Estimated by a model fitted to DFT

According to estimated r2SCAN+rVV10, Pm-3m RbCaF3(100) on Fm-3m CaS(100) has a work of separation of 0.6 J/m². At the estimated r2SCAN+rVV10 level, P21/c La2SiO5(010) on P-31m Li2ZrF6(10-11) shows a work of separation of 0.9 J/m². According to estimated r2SCAN+rVV10, zinc-blende BeTe (100) on top of hexagonal K$_{3}$As (10$\bar{1}$1) has a work of separation of 0.9 J/m². At the estimated r2SCAN+rVV10 level, R-3m RbYS2(10-14) on P3121 AlPO4(10-10) shows a work of separation of 0.5 J/m².